Neural-network predictions:

compound & space group & functional & Poisson ratio \\
\hline
Ti2SrSbO8 & #12 & ML-r2SCAN+U & 0.29 \\
Ir4La2SGe3 & #115 & ML-r2SCAN meta-GGA & 0.33 \\
Ta7Se12 & #12 & ML-r2SCAN+rVV10 & 0.25 \\
ZnScY2 & #44 & ML-r2SCAN meta-GGA & 0.23 \\
Y3Ir2PdAl3 & P-42m & ML-r2SCAN meta-GGA & 0.38 \\
Ag4MoBa2O8 & #65 & ML-r2SCAN meta-GGA & 0.36 \\
In4Zr2Y2Ge4C & #164 & ML-r2SCAN meta-GGA & 0.29 \\
ordered Ge0.9Si0.1 & #119 & ML-r2SCAN meta-GGA & 0.20 \\
Os3MgCa4O12 & #229 & ML-r2SCAN meta-GGA & 0.29 \\
Y3Pr & #225 & ML-r2SCAN meta-GGA & 0.25 \\
ScBiTe3 & #160 & ML-r2SCAN+rVV10 & 0.24 \\
ZnCo2La2 & #15 & ML-r2SCAN meta-GGA & 0.36 \\
TaRhAu2 & Pmma & ML-r2SCAN meta-GGA & 0.39 \\
Zn4La3C3O13 & #9 & ML-r2SCAN+U & 0.33 \\
Al3Ni4Li & #123 & ML-r2SCAN meta-GGA & 0.30 \\
MgZrIrPt & F-43m & ML-r2SCAN meta-GGA & 0.41 \\
Bi2Sc3Te & #194 & ML-r2SCAN+rVV10 & 0.25 \\
HgGe2Bi2 & I4/mmm & ML-r2SCAN+rVV10 & 0.37 \\
Rh3ZnGa2 & P4/mmm & ML-r2SCAN meta-GGA & 0.30 \\
SrMg5Ga2 & Immm & ML-r2SCAN meta-GGA & 0.23 \\
TePd4P2 & #136 & ML-r2SCAN meta-GGA & 0.39 \\
ordered Ba0.5Sr0.5Ge2 & #164 & ML-r2SCAN meta-GGA & 0.24 \\
AuGa2Y2 & #72 & ML-r2SCAN meta-GGA & 0.27 \\
CaGeP & #11 & ML-r2SCAN+rVV10 & 0.26 \\